Machine-learning estimates, not calculations

Within ML-predicted HSE06, Cu on the W site next to a Na atom at an interstitial site in 2H-WSe2 (P63/mmc) (remark: shallow levels aren't counted) is found to have a transition level for 0/-1 relative to the VBM of 0.46 eV.
A nearest-neighbor pair of antimony replacing a zirconium atom and cadmium at a hafnium site in HfZrO4 (Pc) (an ordered alloy) was studied in estimated HSE06 (remark: shallow levels aren't counted), where its transition level above valence band (-3/-4) equals 5.57 eV.
Within surrogate HSE06, titanium in place of one silicon atom beside potassium on the silicon site in 4H-SiC (remark: shallow levels aren't counted) is found to have a transition level for -2/-3 relative to the VBM of 2.13 eV.
A nearest-neighbor pair of a Mn_i interstitial and Mo replacing an Al atom in α-Al2O3 (R-3c) was studied in ML-estimated HSE06 (remark: shallow levels aren't counted), where its (+6/+5) level measured from the valence band maximum equals 0.72 eV.
The first-neighbour pair formed by Te on the N sublattice and an interstitial H atom in wurtzite GaN was studied in ML-HSE06 (remark: shallow levels aren't counted), where its location of ε(+2/0) above the valence band edge equals 2.15 eV.
A single C atom replacing O and one Nb atom in place of a host Hf atom side by side in polar orthorhombic HfO2 was studied in ML-estimated HSE06 (remark: shallow levels aren't counted), where its transition level above valence band (+7/+5) equals 1.95 eV.
P substituting for Sc and Fe at an interstitial site side by side in bixbyite Sc2O3 was studied in ML-predicted HSE06 (remark: shallow levels aren't counted), where its position of the -3/-4 level above the VBM equals 5.64 eV.
Within surrogate HSE06, N on As's site next to Na on Ga's site in zinc-blende GaAs (F-43m) (remark: shallow levels aren't counted) is found to have a (-1/-2) level measured from the valence band maximum of 0.33 eV.
K on Si's site next to Re on Si's site in beta-Si3N4 was studied in ML-predicted HSE06 (remark: shallow levels aren't counted), where its ε(+1/0) referenced to the valence band edge equals 1.07 eV.
Within ML-estimated HSE06, a Na_i interstitial beside O at a C site in cubic diamond (C) (remark: shallow levels aren't counted) is found to have a ε(+1/0) above the valence band maximum of 2.29 eV.
Within ML-HSE06, a nearest-neighbor pair of nitrogen substituting for oxygen and a beryllium atom occupying an indium site in bixbyite In2O3 (Ia-3) (remark: shallow levels aren't counted) is found to have a transition level above valence band (+2/+1) of 2.01 eV.
A complex of chlorine substituting for germanium and phosphorus at a germanium site in diamond-cubic Ge (Fd-3m) was studied in ML-estimated HSE06 (remark: shallow levels aren't counted), where its ε(+1/0) above the valence band maximum equals 0.46 eV.